In place of calculations or measurements, all entries below give a machine-learned model's estimate of what the named method would yield. Some random noise has been added.

The short answer is that the ML-predicted hybrid DFT (HSE06) binding energy Eb (positive if bound) for neutral pair from neutral constituents for a vacancy of O next to Ti on Be's site in wurtzite BeO (P63mc) is 0.1 eV.
Here the work of separation for an overlayer of TiN (001) on rock salt-structured TaN (001) with an amount of oxygen equivalent to 0.56 ML at the buried interface (remark: this method has passed no lab check, and failed one on pairs that react) is given by ML-predicted r2SCAN+rVV10 as 2.1 J/m².
ML-predicted r2SCAN+rVV10 | the La (111)/PdSi (011) boundary decorated with phosphorus at 1.00 monolayer coverage (remark: this method has passed no lab check, and failed one on pairs that react) | interfacial work of separation (both surfaces relaxed, impurity retained by the one that binds it more strongly) | 1.9 J/m²
As for an interface between PdSi and Ge (111) containing tin at a site normally held by Ge (remark: an idealized interface), the minimum segregation energy (interface minus semiconductor interior, at the most favourable site) with ML-predicted DFT (r2SCAN) comes out at -0.2 eV.
For a single beryllium atom replacing Si located at the SiGe (001)/Be boundary (remark: an idealized interface), the interfacial segregation energy (energy at the preferred interface site, taking the semiconductor interior as zero) at the ML-predicted DFT (r2SCAN) level of theory is -0.7 eV.
The table lists the ML-predicted hybrid DFT (HSE06) binding energy (positive if they attract) (between neutral defects) for a defect pair of a vanadium interstitial and an O vacancy defect in corundum (aluminium oxide) as 3.97 eV.
For the interstitial-to-cluster binding energy of interstitial oxygen added to a cluster of three C substituted next to a vacancy in silicon (remark: all defects neutral), ML-predicted hybrid DFT (HSE06) yields 1.5 eV.
